Surrogate-model predictions

## InTaO4 (010) (P2/c)/BaTe3 (001) (P-42_1m)
ML-predicted r2SCAN+rVV10 results
work of separation: 0.39 J/m²

## Ti2InN (0001) (P6_3/mmc)/CuAl2 (110) (I4/mcm)
ML-predicted r2SCAN+rVV10 results
work of separation: 3.63 J/m²

## Ti5Si3 (0001) (P6_3/mcm)/SrTiN2 (001) (P4/nmm)
ML-predicted r2SCAN+rVV10 results
remark: this method failed a lab check: work of separation
work of separation: 1.79 J/m²

## TiO (20-1) (C2/m)/Ni3S2 (10-11) (R32)
ML-predicted r2SCAN+rVV10 results
work of separation: 2.22 J/m²

## Pmn21 TaIrTe4(001) on P63/mmc CuS(0001)
ML-predicted r2SCAN+rVV10 results
work of separation: 0.84 J/m²

## P-3m1 MgBe2N2(10-11) on I4/mcm TlInTe2(110)
ML-predicted r2SCAN+rVV10 results
work of separation: 0.38 J/m²

## Pnma LaInO3(110) on Pbcn CaNb2O6(100)
ML-predicted r2SCAN+rVV10 results
work of separation: 1.54 J/m²

## Sb (0001) (R-3m)/AlSb (111)B (F-43m)
ML-predicted r2SCAN+rVV10 results
remark: this method failed a lab check: work of separation
work of separation: 0.45 J/m²

## Ir (111)–MgSiN2 (100) (β-NaFeO2 type) interface
ML-predicted r2SCAN+rVV10 results
remark: this method failed its lab check
work of separation: 2.51 J/m²

## Bi (0001)–MoSi-terminated Mo3Si (001) (A15 type) interface
ML-predicted r2SCAN+rVV10 results
remark: this method has passed no lab check, and failed one on pairs that react
work of separation: 1.5 J/m²

## V6Si5 (011) (Ibam)/Ti3B4 (001) (Immm)
ML-predicted r2SCAN+rVV10 results
work of separation: 3.61 J/m²

## Ag(111) on LiYF4(101) (scheelite structure)
ML-predicted r2SCAN+rVV10 results
remark: this method failed a lab check: a work of adhesion's change between two substrates
work of separation: 0.39 J/m²

## Pnma BaBr2(001) on F-43m CdS(111)A
ML-predicted r2SCAN+rVV10 results
work of separation: 0.47 J/m²

## P6/mmm MgB2(10-11) on Fm-3m LiF(100)
ML-predicted r2SCAN+rVV10 results
remark: this method failed a lab check: work of separation
work of separation: 0.57 J/m²

## ScAlO3 (100) (Pnma)/ZrO2 (110) (Fm-3m)
ML-predicted r2SCAN+rVV10 results
work of separation: 2.28 J/m²

## TaAs2 (10-1) (C2/m)/CaMg2N2 (10-11) (P-3m1)
ML-predicted r2SCAN+rVV10 results
remark: this method failed a lab check: work of separation
work of separation: 0.76 J/m²